Q: What does ML-r²SCAN+SOC give for C11H14BrNO2 (P-1)?
A: The valence-band spin-splitting coefficient α is 0.000 eV Å.

Q: What does ML-r²SCAN+SOC give for Sr2Mg2As3 (C2/m)?
A: The valence-band spin-splitting coefficient α is 0.000 eV Å.